- junction between Ca0.5Pb0.5Zr0.5Hf0.5O3 and LaScO3 on a (001) LaScO3 substrate: an ML model of a dielectric-dependent hybrid + SOC (remark: this method failed a lab check) electron barrier from the first layer into the second 0.7 eV
- junction between SrSnO3 and Ba0.5Sr0.5Sn0.75Ge0.25O3 on a (001) KNbO3 substrate: an ML model of a dielectric-dependent hybrid + SOC (remark: this method failed a lab check) electron barrier from the first layer into the second -0.9 eV
- junction between Ba0.5Ca0.5Hf0.25Sn0.75O3 and LaSc0.25Lu0.75O3 on a (001) PbHf0.75Ti0.25O3 substrate: an ML model of a dielectric-dependent hybrid + SOC (remark: this method failed a lab check) electron barrier from the first layer into the second 2.6 eV
- junction between KNbO3 and Ba0.5Ca0.5GeO3 on a (001) KTaO3 substrate: an ML model of a dielectric-dependent hybrid + SOC (remark: this method failed a lab check) electron barrier from the first layer into the second -0.9 eV
- junction between β-Al0.75In0.25GaO3 and β-AlGaO3 on a (001) β-Al0.5Ga1.5O3 substrate: an ML model of a dielectric-dependent hybrid + SOC (remark: this method failed a lab check) electron barrier from the first layer into the second 0.5 eV
- β-Al0.5Ga1.5O3/β-Al1.25In0.5Ga0.25O3 on β-Ga2O3(−201): an ML model of a dielectric-dependent hybrid + SOC (remark: this method failed a lab check) electron barrier from the first layer into the second 0.3 eV
- junction between β-Al0.25In0.25Ga1.5O3 and β-Al0.5In0.5GaO3 on a (−201) β-Ga2O3 substrate: an ML model of a dielectric-dependent hybrid + SOC (remark: this method failed a lab check) electron barrier from the first layer into the second 0.0 eV
- junction between K0.5Ag0.5NbO3 and La0.5Bi0.5GaO3 on a (001) SrTiO3 substrate: an ML model of a dielectric-dependent hybrid + SOC (remark: this method failed a lab check) electron barrier from the first layer into the second 1.7 eV
- NaSbO3/K0.5Na0.5Ta0.5Sb0.5O3 on SrHf0.25Ti0.75O3(001): an ML model of a dielectric-dependent hybrid + SOC (remark: this method failed a lab check) electron barrier from the first layer into the second 2.4 eV
- SrSnO3/YInO3 on LaScO3(001): an ML model of a dielectric-dependent hybrid + SOC (remark: this method failed a lab check) electron barrier from the first layer into the second 1.3 eV
- junction between β-Al0.5In0.5GaO3 and β-AlGaO3 on a (−201) β-Ga2O3 substrate: an ML model of a dielectric-dependent hybrid + SOC (remark: this method failed a lab check) electron barrier from the first layer into the second 0.7 eV
- junction between β-Al0.25In0.5Ga1.25O3 and β-(Al0.25Y0.75)2O3 on a (010) β-Al0.5In0.25Ga1.25O3 substrate: an ML model of a dielectric-dependent hybrid + SOC (remark: this method failed a lab check) electron barrier from the first layer into the second 2.4 eV
- junction between Ba0.5Sr0.5TiO3 and KTaO3 on a (001) CaHfO3 substrate: an ML model of a dielectric-dependent hybrid + SOC (remark: this method failed a lab check) electron barrier from the first layer into the second 0.1 eV
- β-Al0.5In0.5GaO3/β-Al0.25In0.25Ga1.5O3 on β-In0.5Ga1.5O3(001): an ML model of a dielectric-dependent hybrid + SOC (remark: this method failed a lab check) electron barrier from the first layer into the second -0.1 eV
- junction between LaSc0.5Y0.5O3 and PbZr0.25Sn0.75O3 on a (001) Ba0.5Pb0.5TiO3 substrate: an ML model of a dielectric-dependent hybrid + SOC (remark: this method failed a lab check) electron barrier from the first layer into the second -2.7 eV
- junction between PbHf0.5Ti0.5O3 and La0.5Bi0.5In0.5Y0.5O3 on a (001) SrHf0.75Ti0.25O3 substrate: an ML model of a dielectric-dependent hybrid + SOC (remark: this method failed a lab check) electron barrier from the first layer into the second 0.9 eV